Surrogate-model predictions

ML-predicted HSE06 run on LiTaO3 (R3c), interstitial Fe diffusion, rhombohedral, charge 0 finished: migration enthalpy = 0.81 eV
ML-estimated HSE06 run on ZrSiO4, In interstitial in the +1 charge state, zircon-type finished: migration barrier = 0.21 eV
ML-estimated r2SCAN run on GaAs (F-43m), Sc interstitial carrying total charge +3, zinc-blende finished: migration energy = 1.4 eV
ML-estimated r2SCAN run on 3C-SiC, H on the Si site paired with a Si vacancy [+1] finished: rate-limiting migration barrier = 3.81 eV